Surrogate-model predictions

## monoclinic HfO2, one Li atom in place of a host Hf atom and the N interstitial on neighbouring sites
ML-estimated HSE06 results
remark: shallow levels aren't counted
transition level above valence band (-4/-6): 4.31 eV

## beta-Ga2O3, complex of N substituting for O and one As atom in place of a host O atom at nearest-neighbour separation
ML-estimated HSE06 results
binding energy for E_F pinned at the host's own trapped hole's level: -2.13 eV

## 4H-SiC, nearest-neighbor pair of a C_i interstitial and substitutional Fe on the C sublattice
ML-HSE06 results
remark: shallow levels aren't counted
transition level below conduction band (-1/-2): 0.17 eV

## wurtzite GaN, vacant N site paired with interstitial Cl
ML-predicted HSE06 results
binding energy for E_F pinned at the valence band's top: 0.17 eV

## Al2O3, mobile interstitial Sb in the +1 charge state, θ-phase
ML-r2SCAN results
migration enthalpy: 0.53 eV

## bixbyite Sc2O3, Hf_Sc-In_Sc pair
ML-HSE06 results
Fermi-level-dependent binding energy at mid-gap: 0.05 eV

## c-In2O3, Fe_In substitution next to Lu substituting for In
ML-HSE06 results
binding energy (positive if they attract) (Fe_In(-1) + Lu_In(0) → Fe_In–Lu_In(-1)): 0.01 eV

## C (Fd-3m), single Cu atom replacing C adjacent to substitutional Bi on the C site
ML-estimated HSE06 results
binding energy associated with Bi_C(+1) + Cu_C(-1) → Bi_C–Cu_C(0): 5.01 eV

## α-quartz GeO2 (P3121), Mo on the Ge sublattice and a single Mg atom replacing Ge on neighbouring sites
surrogate HSE06 results
binding energy (positive if they attract) (Mg_Ge(0) + Mo_Ge(+2) → Mg_Ge–Mo_Ge(+2)): 1.02 eV

## rock-salt MgO, complex of Hf occupying one Mg site and substitutional Fe on the Mg site at nearest-neighbour separation
estimated HSE06 results
binding energy of the -2 complex: 0.75 eV

## Cu2O (Pn-3m), N_i defect as a nearest neighbour of Cl at a site normally held by O
ML-HSE06 results
remark: shallow levels aren't counted
0/-2 thermodynamic level (from VBM): 1.92 eV

## hexagonal La2O3 (P-3m1), B_La-H_i pair
surrogate HSE06 results
complex binding energy, B_La(0) + H_i(-1) → B_La–H_i(-1): 0.93 eV

## BN (F-43m), F atom at an interstitial site beside Mg in place of one B atom
surrogate HSE06 results
remark: shallow levels aren't counted
E(0/-1) − E_VBM: 2.16 eV

## monoclinic ZrO2, Nb_Zr-Nb_Zr complex
ML-HSE06 results
remark: shallow levels aren't counted
thermodynamic charge transition level (+1/0) from the valence band: 3.78 eV

## Si-I, one Cu atom in an interstitial position with one Se atom in place of a host Si atom as its nearest neighbour
ML-HSE06 results
binding energy for E_F pinned at the conduction band's bottom: 0.78 eV

## Ge (Fd-3m), vanadium migration by the interstitial mechanism, diamond-cubic, charge 0
estimated HSE results
migration barrier: 0.95 eV

## 2H-WSe2, Cd on W's site next to Cl on Se's site
estimated HSE06 results
complex binding energy for total charge -1: 1.55 eV

## wurtzite BeO (P63mc), complex of Sr at a Be site and a vacant Be site
estimated HSE06 results
remark: shallow levels aren't counted
+2/+1 level below the conduction band minimum: 9.25 eV

## SiGe, ordered as zinc blende (the real alloy is random), As on Si's site next to N on Si's site
ML-estimated HSE06 results
charge-conserving binding energy for As_Si(+1) + N_Si(0) → As_Si–N_Si(+1): 0.16 eV

## HfZrO4 (Pc), O_Zr-Te_O pair, an ordered alloy
surrogate HSE06 results
defect-pair binding energy for O_Zr(-2) + Te_O(0) → O_Zr–Te_O(-2): 2.61 eV

## wurtzite ZnO, La on the Zn site paired with interstitial N
ML-HSE06 results
remark: shallow levels aren't counted
location of ε(+1/0) above the valence band edge: 1.09 eV

## alpha-quartz SiO2, Zr_Si-C_i complex
ML-predicted HSE06 results
pair binding energy at total charge -1: 1.1 eV

## wurtzite AlN (P63mc), Li substituting for Al with the Ga-on-N substitution as its nearest neighbour
estimated HSE06 results
binding energy (positive if they attract) (Ga_N(+2) + Li_Al(0) → Ga_N–Li_Al(+2)): 5.29 eV

## zinc-blende ZnTe, Si on Zn's site next to interstitial Fe
estimated HSE06 results
remark: shallow levels aren't counted
ε(+2/0) above the valence band maximum: 1.12 eV